Machine-learning estimates, not calculations

Cmce Ga(100) on Cmcm La3TaO7(110); ML-estimated r²SCAN+rVV10 (remark: this method failed a lab check: work of separation); separation work 1.2 J/m²
NdSe2(10-2)/SrAs(10-10) interface; ML-estimated r²SCAN+rVV10; separation work 1.2 J/m²
Pd5B2(100)/MoC(10-10) interface; ML-estimated r²SCAN+rVV10; separation work 3.6 J/m²
LaCu2(0001)/CaWO4(001) interface; ML-estimated r²SCAN+rVV10 (remark: this method failed a lab check: work of separation); separation work 1.1 J/m²
TaC(100)/MnPt(001) interface; ML-estimated r²SCAN+rVV10; separation work 2.9 J/m²
I4/mmm TiGa3(101) on I-42d SiO2(001); ML-estimated r²SCAN+rVV10 (remark: this method failed a lab check: work of separation); separation work 2 J/m²
Pm-3m LiTl(100) on P63/mcm Ti5Si3(10-10); ML-estimated r²SCAN+rVV10; separation work 2.2 J/m²
Ca2SnO4(010)/AgScO2(0001) interface; ML-estimated r²SCAN+rVV10; separation work 2.2 J/m²
F-43m ZnS(111)B on C2/m In2Ge2O7(010); ML-estimated r²SCAN+rVV10; separation work 1.5 J/m²
NdCd(100)/NdHg(100) interface; ML-estimated r²SCAN+rVV10; separation work 3.2 J/m²
Fe(110) on TaN(10−11) (ε-TaN structure); ML-estimated r²SCAN+rVV10 (remark: this method has passed no lab check, and failed one on pairs that react); ideal work of separation (W_sep) 3.7 J/m²
CuAu(101)/Pt(110) interface; ML-estimated r²SCAN+rVV10; separation work 3.3 J/m²
Fd-3m LaRh2(110) on F-43m YNiSb(110); ML-estimated r²SCAN+rVV10 (remark: this method failed a lab check: work of separation); separation work 2.5 J/m²
PrB6(111)/K2Pt(110) interface; ML-estimated r²SCAN+rVV10 (remark: this method failed a lab check: work of separation); separation work 1 J/m²
Mo3Si(100)/PtIn2(110) interface; ML-estimated r²SCAN+rVV10; separation work 2.8 J/m²
CrO2(101)/MgGeN2(100) interface; ML-estimated r²SCAN+rVV10 (remark: this method failed a lab check: work of separation); separation work 2 J/m²
Al(001) on O-ended PtCoO2(0001) (delafossite structure); ML-estimated r²SCAN+rVV10 (remark: this method has passed no lab check, and failed one on pairs that react); ideal work of separation (W_sep) 4.4 J/m²
hexagonal Si3N4(10-10)/HfGeTe4(010) interface; ML-estimated r²SCAN+rVV10; separation work 0.5 J/m²
TaP(101)/FeSe2(101) interface; ML-estimated r²SCAN+rVV10 (remark: this method failed a lab check: work of separation); separation work 1.5 J/m²
Fe(110) on Ti2N(110) (anti-rutile structure); ML-estimated r²SCAN+rVV10 (remark: this method has passed no lab check, and failed one on pairs that react); ideal work of separation (W_sep) 3.9 J/m²
Nb2B3(010)/Co2FeAl(110) interface; ML-estimated r²SCAN+rVV10; separation work 4.1 J/m²
Ta2AlC(0001)/TiB(101) interface; ML-estimated r²SCAN+rVV10; separation work 4.8 J/m²
TiIr3(110)/MgBr2(0001) interface; ML-estimated r²SCAN+rVV10 (remark: this method failed a lab check: work of separation); separation work 0.5 J/m²
Zr5Ge3(10-10)/cubic La(100) interface; ML-estimated r²SCAN+rVV10; separation work 2.4 J/m²